Machine-learning estimates for real and hypothetical materials (not calculations)

Crystal; Space group; System; Method; Remark; Result
YAu₂Si₂(112) slab; I4/mmm, no. 139; -; ML-BEEF-vdW, on RPBE's structures; -; adsorption energy of H by BEEF-vdW -0.11 eV
C₁₂H₈Cl₂N₂O₄S(011) slab; P1̄, no. 2; -; ML-r2SCAN+rVV10; -; ionization energy 5.97 eV
Cmc21 Bi2GeO5(100) on Pnma CsPbBr3(010); -; -; ML-r2SCAN+rVV10; this method failed a lab check; work of separation 0.69 J/m²
Cs₄K₃Mg₃Zn₇Cl₂₆; P3̄m1, no. 164; neutral V_K, K-rich; ML-r2SCAN+rVV10; -; formation energy 3.50 eV
Mg₂ScTaO₆; R3, no. 146; -; ML-hybrid DFT (HSE06); -; static dielectric constant 17.9
Ba₄TeSe₂S; P1̄, no. 2; at a temperature of 300 K; ML-r2SCAN+rVV10; -; isotopically pure lattice thermal conductivity 3.4 W/(m K)
Li₂FeCrO₄; Imma, no. 74; at a temperature of 300 K; ML-DFT (r2SCAN); -; isotopically pure lattice thermal conductivity 10.2 W/(m K)
YGa₆ contact to GaP(100); -; -; ML-r2SCAN with HSE06 band edges; this method failed a lab check; electron barrier 0.91 eV
RaSrSiO4; P21/m; -; ML-r2SCAN+rVV10; -; electron effective mass 0.43 electron masses
RbLi(NO₃)₂(110) slab; I4̄2d, no. 122; -; ML-RPBE; -; adsorption energy of OH by RPBE 1.90 eV
Ti₄RhPd; P4/mmm, no. 123; -; ML-DFT (r2SCAN); -; formation energy -0.55 eV per atom
two-layer Cu₃Te₂O₆Br₂; -; -; ML-r2SCAN+rVV10; this method failed a lab check; work of separation 0.272 J/m²
InBr(010) contacted by RuO₂(101); -; -; ML-r2SCAN+rVV10 with HSE06 band edges; this method failed a lab check; electron barrier 1.02 eV
Na₄Ba₃Ge₂N₆; C2/m, no. 12; -; ML-DFT (r2SCAN); -; hole mass 2.23 m_e
stack with a mixed oxide of barium (75%) and radium (25%) between amorphous SiO₂ and amorphous HfO₂; -; -; ML-DFT (r2SCAN); "a learned potential made the glass; this method failed a lab check; the HfO2 is largely crystalline"; threshold shift -1.321 V
RbCoAs; P4/nmm; -; ML-DFT (r2SCAN); without LO-TO splitting; highest zone-center phonon 264 cm⁻¹
NbS₃ (niobium trisulphide); P2₁/c, no. 14; N_S; ML-hybrid DFT (HSE06); further charges may be stable; transition level above valence band (0/-1) 0.93 eV
Na2PbCr2O8; R-3m; -; ML-DFT (r2SCAN); -; estimated band gap 2.59 eV
Ti₂GaN; P6₃/mmc, no. 194; -; ML-r2SCAN, quasi-harmonic to first order; -; mean linear thermal expansion at 300 K by r2SCAN 8.1 10⁻⁶/K
ZrCoSi(001) slab; P4/nmm, no. 129; -; ML-DFT (r2SCAN); -; surface energy 1.73 J/m²
CaCu3Au2; P6/mmm; -; ML-DFT (r2SCAN); -; bulk modulus 108 GPa
Zn₈Se₇S; F4̄3m, no. 216; Sn_S; an ML model of the study of a defect (r2SCAN, against HSE06's band edges, with one trapped carrier's self-interaction removed); further charges may be stable; defect's formation energy in mid-gap, under the growth that favours it 2.35 eV
Cu₂SiO₃; Cmcm, no. 63; V_Cu; ML-r2SCAN with HSE06 band edges; further charges may be stable; transition level above valence band (+1/0) 0.08 eV
SnV₂WO₈; Cmmm, no. 65; -; ML-r2SCAN+U; -; estimated band gap 0.80 eV
SnO₂(100) covered by Tl(0001); -; -; ML-r2SCAN+rVV10 with HSE06 band edges; -; electron barrier -0.70 eV
TaRu on AlGaN2(10-10); -; -; ML-DFT (r2SCAN); -; interface energy 1.02 J/m²
amorphous Si84Al16 oxynitride with 5% N; -; -; ML-DFT (r2SCAN); a learned potential made the glass; formation energy -2.81 eV/atom
Ce₃Te₄; R3̄m, no. 166; (Ce_Te + Te_Ce) defect complex, charge: 0; ML-r2SCAN+rVV10; -; energy to exchange two nearby atoms 5.45 eV
Ca₂SrPd₂; Immm, no. 71; -; ML-DFT (r2SCAN); -; formation energy -0.55 eV per atom
CeNCl; P4/nmm, no. 129; at a temperature of 300 K; ML-r2SCAN+rVV10; -; isotopically pure lattice thermal conductivity 7.4 W/(m K)
Mn₄YS₅(103) slab; I4/mmm, no. 139; -; ML-DFT (r2SCAN); -; surface energy 0.53 J/m²
CsCaN(101) slab; Pnma, no. 62; -; ML-DFT (r2SCAN); -; ionization energy 1.56 eV